Surrogate-model predictions

Formula & Space group & System & Theory & Remark & Result \\
\hline
wurtzite GaN & P63mc & interstitial Ga atom in the first coordination shell of a single Ga interstitial & surrogate HSE06 & shallow levels aren't counted & +5/+4 level relative to the VBM 0.84 eV \\
bixbyite Sc2O3 & - & Cu atom at an interstitial site paired with an extra, interstitial Ni atom & surrogate HSE06 & shallow levels aren't counted & transition level above valence band (+1/-1) 4.9 eV \\
Cu2O & - & mobile interstitial Ga, q = +1, cuprite & ML-estimated r2SCAN & - & migration barrier 0.58 eV \\
4H-SiC & - & first-neighbour pair formed by the O_i defect and one Sn atom in place of a host C atom & ML-HSE06 & - & defect-pair binding energy for Sn_C(0) + O_i(-2) → Sn_C–O_i(-2) 0.45 eV \\
diamond-cubic Ge & Fd-3m & complex of a lithium interstitial and an oxygen atom at an interstitial site & ML-predicted HSE06 & - & pair binding energy for a Fermi level at mid-gap 0.38 eV \\
zinc-blende SiGe & - & complex of Al substituting for Ge and B on the Ge site, an ordered alloy & ML-HSE06 & - & charge-conserving binding energy for Al_Ge(-1) + B_Ge(-1) → Al_Ge–B_Ge(-2) -0.27 eV \\
β-Ga2O3 & - & complex of hafnium replacing a gallium atom and a copper interstitial & estimated HSE06 & - & Fermi-level-dependent binding energy at the conduction band's bottom 0.86 eV \\
cubic AlAs & - & C on the As sublattice and an interstitial Li atom on neighbouring sites & ML-HSE06 & - & binding energy (positive if they attract) (Fermi level at the valence band's top) 0.43 eV \\
monoclinic ZrO2 & P21/c & Cl on O's site next to Sn on Zr's site & surrogate HSE06 & shallow levels aren't counted & transition level above valence band (+1/-1) 4.03 eV \\
baddeleyite-type HfO2 & - & complex of Ba in place of one Hf atom and a Be_Hf substitution & surrogate HSE06 & shallow levels aren't counted & -2/-3 charge-state transition energy above the VBM 2.67 eV \\
Si-I & - & Co_Si-Pd_Si complex & estimated HSE06 & - & binding energy, neutral complex from neutral partners 1.07 eV \\
diamond (C) & - & O replacing a C atom paired with a K interstitial & surrogate HSE06 & shallow levels aren't counted & +1/0 level relative to the VBM 2.34 eV \\
CaF2 & Fm-3m & Ga migration by the interstitial mechanism, fluorite-type, charge +3 & estimated HSE06 & - & long-range migration barrier 1.86 eV \\
TiO2 & - & diffusing Te interstitials in charge state +6, rutile & ML-predicted HSE06 & - & energy barrier for diffusion (excluding formation) 1.97 eV \\
hafnon, HfSiO4 & - & V_Hf-V_Si complex & surrogate HSE06 & - & binding energy at E_F = mid-gap -1.94 eV \\
alpha-quartz GeO2 & P3121 & interstitial F in the first coordination shell of Be substituting for Ge & ML-estimated HSE06 & - & binding energy (positive if they attract) (Be_Ge(0) + F_i(0) → Be_Ge–F_i(0)) 1.36 eV \\